1. NaPO3 [P-1, no. 2], N_O, in the growth environment that most promotes this defect: ML-r2SCAN with HSE06 band edges (remark: further charges may be stable) formation energy with the Fermi level at midgap 0.98 eV
2. Be2ZnMgTe4 [C222_1, no. 20]: ML-HSE06 with spin-orbit coupling where it matters, averaged at 300 K, over all directions average hole effective mass (HSE06) 0.50 m_0
3. Sn26H32N10NiS2 [P-1]: ML-r2SCAN+rVV10 enthalpy of formation -0.13 eV/atom
4. Ni2MgLi3O6 [C2, no. 5]: ML-HSE06 predicted VBM–CBM gap 2.23 eV